Machine-learned estimates follow: all values approximate what the named method would give, and none is a calculation or measurement. Some random noise has been added.

ML-r2SCAN+rVV10 predicts the relaxed separation work for Cu(111) bonded to corundum-type In2O3(0001) with Si at 10.2 atoms per nm² in between (remark: this method failed a lab check: a work of adhesion's change between two substrates) to be 2.11 J/m2.
System: an extra S atom between lattice sites at the SiGe(001) face beneath a layer of Al (fcc) (remark: an idealized interface); functional: ML-r2SCAN; interface segregation energy: about -3.6 eV.
If you need the segregation energy per dopant atom for interstitial W in the interfacial region of Ca5Ge3/SiGe(110) (remark: an idealized interface), ML-r2SCAN gives -1.46 eV.
ML-HSE06 predicts the defect-pair binding energy for Al substituting for Ge immediately neighbouring Al substituting for Ge in SiGe, ordered as zinc blende (the real alloy is random) (remark: all defects neutral) to be 0.5 eV.
The ML-r2SCAN result for the relaxed film-substrate work of separation of the RuAl(110)/ZrO2(111) (baddeleyite structure) stack with 10.1 Mn atoms per square nanometre between the layers (remark: not checked against measurements) is 2.0 J/m2.
ML-r2SCAN+rVV10 predicts the relaxed work of separation (impurity left on the energetically preferred surface) for Pb(001) on Sn-ended Zr2SnC(0001) (211 MAX structure) with 7.3 atoms of C per square nanometre trapped beneath the film (remark: this method has passed no lab check, and failed one on pairs that react) to be about 0.9 J/m².
For the Ag(111)/LaOBr(001) (matlockite structure) interface after the addition of 0.92 ML of O (remark: not checked against measurements), the ML-r2SCAN relaxed interfacial work of separation is about 0.19 J/m².
Question: For Al at a site normally held by N directly beside Cr at an interstitial site in orthorhombic Si2N2O (remark: all defects neutral), what is the pairwise binding energy in ML-HSE06? Answer: 4.4 eV.
The ML-r2SCAN functional places the dopant segregation energy (best interface site relative to the semiconductor interior, negative if the interface is preferred) for TiN (rock salt) on Ge(110) with a single Sb atom replacing Ge at the interface (remark: an idealized interface) at -1.5 eV.
Method: ML-r2SCAN+rVV10; property: relaxed work of separation (cost per unit area of detaching the film, with the impurity on the more favourable face); structure: a layer of Au(001) on a substrate of B-ended NbB2(0001) (aluminium diboride structure) with C at a dose of 8.0e14 cm^-2 sandwiched between them (remark: this method has passed no lab check, and failed one on pairs that react); value: 0.7 J/m2.
Property: work of separation; system: fluorite-type CaF2(111) covered first with 7.9e14 atoms/cm² of S and then with Ru(0001) (remark: this method failed a lab check: a work of adhesion's change between two substrates); ML-r2SCAN+rVV10 value: 0.6 J/m².
The binding energy (cost of moving the two defects far apart, all species neutral) that ML-HSE06 assigns to the O interstitial and the Ru_i defect on neighbouring sites in germanium is about 0.50 eV.
Question: For TiN(001) on MgO(110) (rock salt structure) with F impurities at 5.4e14 cm⁻² between them (remark: this method failed a lab check: a work of adhesion's change between two substrates), what is the work of adhesion (energy per area to part the interface into relaxed surfaces, leaving the impurity where the energy is lower) in ML-r2SCAN+rVV10? Answer: about 1.7 J/m².
